Estimated by a model fitted to DFT

{"compound": "α-Al2O3", "space_group": "R-3c", "system": "nearest-neighbor pair of Zr on the Al site and P substituting for O", "method": "ML-HSE06", "remark": "shallow levels aren't counted", "transition level for -1/-2 relative to the VBM [eV]": 7.59}
{"compound": "silicon", "system": "Sb_Si-K_i pair", "method": "estimated HSE06", "binding energy (attraction positive) for Sb_Si(+1) + K_i(+1) + 2 e⁻ → Sb_Si–K_i(0) [eV]": -0.12}
{"compound": "beta-Si3N4", "space_group": "P63/m", "system": "complex of substitutional Ag on the Si sublattice and C at a Si site", "method": "ML-predicted HSE06", "remark": "shallow levels aren't counted", "location of ε(-1/-2) above the valence band edge [eV]": 2.26}
{"compound": "rutile GeO2", "system": "Br on O's site next to interstitial Ni", "method": "ML-predicted HSE06", "binding energy (Fermi level at the conduction band's bottom) [eV]": 0.26}